Compound, Space group, Case, Method, Result
NaLiCO3, P-6, -, ML-DFT (r2SCAN), mean κ_lat at 300 K with no phonon–isotope scattering (r2SCAN phonon BTE) 2.2 W/(m K)
Cd2MnSe3, "R3m, rhombohedral", temperature: 300, ML-DFT (r2SCAN), mean κ_lat at 300 K with no phonon–isotope scattering (r2SCAN phonon BTE) 5 W/(m K)
InCaF3, "R3m, rhombohedral", at 300 K, ML-DFT (r2SCAN), phonon thermal conductivity of the isotopically pure crystal 1.9 W/(m K)
Ce2Sr6SiS12, "Pbam, orthorhombic", temperature: 300, ML-DFT (r2SCAN), mean κ_lat at 300 K with no phonon–isotope scattering (r2SCAN phonon BTE) 1.5 W/(m K)
RbGd(SeO4)2, C2/m, temperature: 300, ML-DFT (r2SCAN), mean κ_lat at 300 K with no phonon–isotope scattering (r2SCAN phonon BTE) 0.9 W/(m K)
AgScGeS3, Pnma, temperature: 300, ML-DFT (r2SCAN), mean κ_lat at 300 K with no phonon–isotope scattering (r2SCAN phonon BTE) 1.1 W/(m K)
CaMnTi8P12O48, "R-3, rhombohedral", at 300 K, ML-r²SCAN+U, phonon thermal conductivity of the isotopically pure crystal 1.7 W/(m K)
Zn3SeS4, "P21, monoclinic", at 300 K, ML-DFT (r2SCAN), phonon thermal conductivity of the isotopically pure crystal 8 W/(m K)
NbBaKTeSe3, "P21/m, monoclinic", -, ML-r²SCAN+rVV10, mean κ_lat at 300 K with no phonon–isotope scattering (r2SCAN phonon BTE) 0.4 W/(m K)
Zn3MoN4, I-42m, at 300 K, ML-DFT (r2SCAN), phonon thermal conductivity of the isotopically pure crystal 40 W/(m K)
CuNaF3, "P21/m, monoclinic", at 300 K, ML-DFT (r2SCAN), phonon thermal conductivity of the isotopically pure crystal 2.2 W/(m K)
Mg3Lu2Te6, R3, -, ML-r²SCAN+rVV10, mean κ_lat at 300 K with no phonon–isotope scattering (r2SCAN phonon BTE) 1.9 W/(m K)
SrCa7ZnSb3P3, Cmc21, temperature: 300, ML-r²SCAN+rVV10, mean κ_lat at 300 K with no phonon–isotope scattering (r2SCAN phonon BTE) 1.5 W/(m K)
AlSbSe4, "P-1, triclinic", temperature: 300, ML-r²SCAN+rVV10, mean κ_lat at 300 K with no phonon–isotope scattering (r2SCAN phonon BTE) 1.6 W/(m K)
Li2ZnGeO4, Pmn21, at 300 K, ML-DFT (r2SCAN), phonon thermal conductivity of the isotopically pure crystal 17 W/(m K)
VAl8K7Te7O46, "Cc, monoclinic", at 300 K, ML-DFT (r2SCAN), phonon thermal conductivity of the isotopically pure crystal 1.8 W/(m K)